amorphous SiO2/HfO2 interface modified by an oxide layer of 50 at.% Li and 50 at.% La on a cation basis
functional: ML-r2SCAN meta-GGA
remark: a learned potential made the glass; this method failed a lab check; the HfO2 is largely crystalline
threshold shift: -0.78 V

MnNb on amorphous ZrO2
functional: ML-r2SCAN meta-GGA
remark: a learned potential made the glass
unrelaxed work of separation: 3.2 J/m²